Estimated by a model fitted to DFT

* HfZrO4 [Pc], La on Zr's site next to S on O's site, an ordered alloy: ML-estimated HSE06 neutral complex dissociation energy 1.36 eV
* wurtzite ZnO [P63mc], Al at a Zn site next to Cd in place of one Zn atom: ML-predicted HSE06 binding energy (positive if they attract) (Al_Zn(+1) + Cd_Zn(0) → Al_Zn–Cd_Zn(+1)) 0.09 eV
* 4H-SiC, nickel interstitial beside carbon substituting for silicon: surrogate HSE06 binding energy (Fermi level at mid-gap) 1.02 eV
* h-BN, Ca on B's site next to interstitial Na: ML-HSE06 reaction energy gain for Ca_B(+1) + Na_i(+1) → Ca_B–Na_i(+2) 0.34 eV
* wurtzite GaN, complex of Ca at a Ga site and a N atom at an interstitial site: ML-predicted HSE06 stabilization energy of the pair in Ca_Ga(0) + N_i(+1) → Ca_Ga–N_i(+1) 1.38 eV
* α-quartz SiO2, nearest-neighbor pair of cadmium replacing a silicon atom and arsenic in place of one silicon atom: ML-HSE06 pair binding energy (As_Si(+1) + Cd_Si(0) → As_Si–Cd_Si(+1)) 0.75 eV
* cubic Sc$_{2}$O$_{3}$, vanadium interstitial neighboring an iodine dopant on an oxygen site: surrogate DFT-HSE06 binding energy of the complex (I$_\text{O}^{+1}$ + vanadium$_\text{i}^{0}$ → (I$_\text{O}$-vanadium$_\text{i}$)$^{+1}$, positive means attraction) 0.45 eV
* rutile SnO2 [P42/mnm], Fe_Sn substitution paired with a Si_Sn substitution: ML-predicted HSE06 complex binding energy for total charge +2 0.24 eV